Estimated by a model fitted to DFT

Crystal; Theory; Remark; W_sep [J/m²]
face-centered cubic Pb (111) grown on rhombohedral B6As (10-11); ML-r2SCAN+rVV10; this method failed a lab check: work of separation; 1.82
trigonal MgCl2 (0001) grown on matlockite-type BaHCl (001); ML-r2SCAN+rVV10; -; 0.18
hexagonal PbI2 (0001) grown on rhombohedral TlSbTe2 (0001); ML-r2SCAN+rVV10; -; 0.21
face-centered cubic Pt (100) grown on orthorhombic Pb3O4 (100); ML-r2SCAN+rVV10; this method failed a lab check: work of separation; 1.5
C49 HfGe2 (021) grown on orthorhombic Ni2Si (101); ML-r2SCAN+rVV10; -; 2.91
orthorhombic InI (010) grown on SiO2 (100) (P4_12_12); ML-r2SCAN+rVV10; -; 1.43
Cmcm TiSi2(010) on P2/c ScNbO4(010); ML-r2SCAN+rVV10; this method failed a lab check: work of separation; 2.13
Fd-3m YNi2(110) on I41/a HfGeO4(001); ML-r2SCAN+rVV10; this method failed a lab check: work of separation; 2.59
orthorhombic IrGe (001) grown on cubic TiN (100); ML-r2SCAN+rVV10; -; 1.64
I4/mmm Bi2O2Se(112) on P-421m BaS3(100); ML-r2SCAN+rVV10; -; 0.44
orthorhombic V2C (111) grown on B2 PrCd (100); ML-r2SCAN+rVV10; -; 3.23
cubic SrMg (110) grown on L12 ThRh3 (111); ML-r2SCAN+rVV10; -; 2.45